Predictions of a model fitted to DFT (not calculations).

AgLa4ScSe8 (P-42m) | ML-r²SCAN+rVV10 | estimated rate of change of the minimum vertical gap with the natural logarithm of volume: 1.01 eV
Sc2RuCu (Fm-3m) | ML-r2SCAN | interband part of Im ε(ω) at a photon energy of 0.75 eV: 38.7